Surrogate-model predictions

| Crystal | Method | Remark | W_sep [J/m2] |
|---|---|---|---|
| marcasite-type NiSb2 (010)/rhombohedral PtTe (0001) | ML-estimated r²SCAN+rVV10 | - | 0.62 |
| orthorhombic ScAlN2 (010) [wurtzite (10-10)]/cubic ZnSe (110) | ML-estimated r²SCAN+rVV10 | - | 1.02 |
| I4/mmm In(110) on P41212 SiO2(001) | ML-estimated r²SCAN+rVV10 | this method failed a lab check: work of separation | 1.18 |
| tetragonal Nb3B2 (111)/orthorhombic BaI2 (001) | ML-estimated r²SCAN+rVV10 | this method failed a lab check: work of separation | 1.03 |